| Crystal | Symmetry | Functional | Formation energy from the elements [eV atom⁻¹] |
|---|---|---|---|
| BaTl4AgSe4 | P4mm | ML-r2SCAN+rVV10 | -0.72 |
| RhMg$_2$Ba | Pbam | ML-DFT-r2SCAN | -0.29 |
| Ir4RhFe5 | P4/mmm | ML-DFT-r2SCAN | -0.18 |
| RuPd$_2$CoZn$_2$Zr$_2$O$_{12}$ | Pmm2 | ML-DFT-r2SCAN | -1.83 |